These calculated values have been blurred a little, so none is exact.

The predicted (2+/+) defect level above the top of the valence band for the F–Y complex (F_O–Y_Ge) in quartz-type GeO2 (remark: the host may rearrange around F_O–Y_Ge(+2)), using approximate PBE0, is 1.1 eV.
Based on approximate r2SCAN, the (2+/+) defect level above the top of the valence band for Mg vacancy in MgO (Fm-3m) is estimated at -0.2 eV.
Approximate HSE06 | Mg on Zr's site in monoclinic ZrO2 (P21/c) | (0/2-) defect level above the top of the valence band | about 1.8 eV
Property: (2+/+) defect level above the top of the valence band; system: Al on Si's site next to S on O's site in α-quartz SiO2 (P3221); approximate r2SCAN value: 0.97 eV.
The approximate PBE0 prediction for the (2-/3-) defect level above the top of the valence band of the Mg–Si complex (Mg_Hf–Si_Hf) in ferroelectric orthorhombic HfO2 is about 5.46 eV.
The approximate HSE06 result for the (2+/+) defect level above the top of the valence band of the La–Nb complex (La_Zr–Nb_Zr) in monoclinic ZrO2 (remark: the host may rearrange around La_Zr–Nb_Zr(+2)) is about 0.14 eV.
